Compound, Symmetry, Functional, Product of resistivity and electron mean free path along the most favourable axis [×10⁻¹⁶ Ω m²]
ZnSc5Mg, P-1, ML-r²SCAN, 23.9